At the ML-r2SCAN shifted to the HSE06 gap level, CdAg12SnS10 (No. 31) shows an E_onset (direct absorption, α = 10/μm) of 2.46 eV. According to ML-r2SCAN+rVV10 and r2SCAN, BaIn2Se4 (Cc) has an electron Fröhlich coupling constant of 1.12. At the ML-r2SCAN meta-GGA level, Ti12NbNiPt5Rh (No. 146) shows a 633 nm reflectance of 59.7 %. According to ML-r2SCAN meta-GGA, Ni2RhPd (No. 123) has a FM stabilisation energy against the most favourable competing order of 44 meV per magnetic atom.